Output of a DFT surrogate

TlLaMnSe3 (P-1); ML-r²SCAN+rVV10; energy separation between the two highest valence bands 0.084 eV
CuNBr (R-3m); ML-r²SCAN+rVV10; energy separation between the two highest valence bands 0.001 eV
Tb4Ho2Zr3S15 (Pmma); ML-DFT (r2SCAN); energy separation between the two highest valence bands 0.059 eV
CaPtCl6 (P-31c); ML-DFT (r2SCAN); energy separation between the two highest valence bands 0.000 eV
C28H28Cl6Fe2Hf4O2Mn2 (P-1); ML-r²SCAN+rVV10; energy separation between the two highest valence bands 0.005 eV
C2H8IAs (P21); ML-r²SCAN+rVV10; energy separation between the two highest valence bands 0.015 eV
SiO(SO3) (P21/c); ML-DFT (r2SCAN); energy separation between the two highest valence bands 0.002 eV
Ba3LaScSe6 (R-3c); ML-r²SCAN+rVV10; energy separation between the two highest valence bands 0.001 eV